Surrogate-model predictions

## fcc Au(111)/cubic NiAl(111) interface
ML-estimated r2SCAN+rVV10 results
work of interfacial separation: 3.04 J/m2

## rhombohedral PdCoO2(0001)/hexagonal Dy(0001) interface
ML-estimated r2SCAN+rVV10 results
work of interfacial separation: 5.92 J/m2

## tetragonal TiSb2(110)/hexagonal WC(11-20) interface
ML-estimated r2SCAN+rVV10 results
work of interfacial separation: 3.39 J/m2

## hexagonal Ti2AlC(0001)/trigonal IrGe4(0001) interface
ML-estimated r2SCAN+rVV10 results
work of interfacial separation: 4.24 J/m2

## cubic HfB12(100)/orthorhombic ZrSi(010) interface
ML-estimated r2SCAN+rVV10 results
work of interfacial separation: 3.54 J/m2

## tetragonal NbAs(001)/η′-Cu6Sn5(001) interface
ML-estimated r2SCAN+rVV10 results
work of interfacial separation: 3.4 J/m2

## monoclinic ZrTe3(001)/L12 ThRh3(100) interface
ML-estimated r2SCAN+rVV10 results
work of interfacial separation: 2.45 J/m2

## I4/mmm NbPd3(112) on P63/mmc Hf(10-11)
ML-estimated r2SCAN+rVV10 results
work of interfacial separation: 4.26 J/m2